Rough figures, taken from calculations and perturbed at random

crystal & space group & case & theory & remark & result \\
\hline
HfO$_{2}$ & P2$_{1}$/c, no. 14 & tungsten interstitial migration, monoclinic, q=+2 & approximate r2SCAN & The program warned of excitonic_instability at the lowest form or on the highest hop, so an electronic state may not be the lowest; At the highest saddle the closed shell isn't the lowest electronic state; If the spin changes on the way, to 2 unpaired electrons, the barrier in r2SCAN could be as low as 2.65 eV; If the spin changes on the way, to 2 unpaired electrons, the barrier in HSE06 could be as low as 2.78 eV & [1 0 1] migration barrier 3.03 eV \\
4H-SiC & - & As$_{Si}$-C$_{i}$ associate & approximate HSE06 & - & binding energy of the complex for (As$_{Si}$–C$_{i}$)$^{×}$ from As$_{Si}^{•}$ + C$_{i}$′ (energy released on pairing) 0.5 eV \\